Estimated by a model fitted to DFT

Calculations on Pa-3 RuS2(100) on Fm-3m CaF2(110) with ML-r2SCAN+rVV10 yield an interfacial work of separation of 0.46 J/m².

With ML-r2SCAN+rVV10, we obtain for Sr(111) on top of C40-type VSi2(0001) (remark: this method has passed no lab check, and failed one on pairs that react) an interfacial work of separation of 1.55 J/m².

Calculations on KZnF3(110) deposited on FeSe2(101) with ML-r2SCAN+rVV10 yield an interfacial work of separation of 0.7 J/m².

With ML-r2SCAN+rVV10, we obtain for Y(0001) on Zr-ended ZrB2(0001) (aluminium diboride structure) (remark: this method has passed no lab check, and failed one on pairs that react) an interfacial work of separation of 2.95 J/m².

With ML-r2SCAN+rVV10, we obtain for Ge(100) deposited on AgBr(110) an interfacial work of separation of 1.17 J/m².

With ML-r2SCAN+rVV10, we obtain for Al(001) on top of ζ-Fe2N-type W2C(101) (remark: this method has passed no lab check, and failed one on pairs that react) an interfacial work of separation of 3.69 J/m².

With ML-r2SCAN+rVV10, we obtain for R-3m HgIn(01-12) on I-42d AgInS2(101) (remark: this method failed a lab check: work of separation) an interfacial work of separation of 0.83 J/m².

Calculations on W(110) on top of V-terminated aluminium diboride-type VB2(0001) with ML-r2SCAN+rVV10 (remark: this method has passed no lab check, and failed one on pairs that react) yield an interfacial work of separation of 6.4 J/m².

Calculations on MnPt(110) deposited on KErTe2(10-14) with ML-r2SCAN+rVV10 (remark: this method failed a lab check: work of separation) yield an interfacial work of separation of 1.32 J/m².

Calculations on Gd2BiO2(103) deposited on Mo(110) with ML-r2SCAN+rVV10 yield an interfacial work of separation of 2.36 J/m².

With ML-r2SCAN+rVV10, we obtain for Pt3Si(110) deposited on Pd5B2(201) an interfacial work of separation of 3.21 J/m².

Calculations on InNbO4(11-1) deposited on SrZrN2(10-14) with ML-r2SCAN+rVV10 yield an interfacial work of separation of 1.94 J/m².

With ML-r2SCAN+rVV10, we obtain for Ni3C(10-14) deposited on MgV2O6(10-1) (remark: this method failed a lab check: work of separation) an interfacial work of separation of 1.71 J/m².

Calculations on Zr2Si(101) deposited on YBO3(100) with ML-r2SCAN+rVV10 (remark: this method failed a lab check: work of separation) yield an interfacial work of separation of 1.76 J/m².

With ML-r2SCAN+rVV10, we obtain for NiAs(10-11) deposited on ZrPtGe(001) an interfacial work of separation of 2.71 J/m².

Calculations on VB(010) deposited on TmAu(110) with ML-r2SCAN+rVV10 yield an interfacial work of separation of 3.38 J/m².

With ML-r2SCAN+rVV10, we obtain for Ca(001) on top of SiO2(101) (α-cristobalite type) (remark: this method failed a lab check: a work of adhesion's change between two substrates) an interfacial work of separation of 0.56 J/m².

With ML-r2SCAN+rVV10, we obtain for F-43m HoAuSn(110) on F-43m VFeSb(110) an interfacial work of separation of 2.51 J/m².

With ML-r2SCAN+rVV10, we obtain for cubic PbTiO3(110) deposited on trigonal La2O3(01-11) an interfacial work of separation of 1.3 J/m².

With ML-r2SCAN+rVV10, we obtain for AgCuS(010) deposited on Rb2S(110) an interfacial work of separation of 0.55 J/m².

With ML-r2SCAN+rVV10, we obtain for NiTe2(0001) deposited on BaSnF6(11-20) (remark: this method failed a lab check: work of separation) an interfacial work of separation of 0.25 J/m².

With ML-r2SCAN+rVV10, we obtain for V2GaC(10-10) deposited on KSmS2(10-14) (remark: this method failed a lab check: work of separation) an interfacial work of separation of 0.72 J/m².

With ML-r2SCAN+rVV10, we obtain for Ir(110) deposited on SiS2(100) (remark: this method failed a lab check: work of separation) an interfacial work of separation of 1.09 J/m².

With ML-r2SCAN+rVV10, we obtain for TaO2(100) deposited on Ti3InN(111) an interfacial work of separation of 2.94 J/m².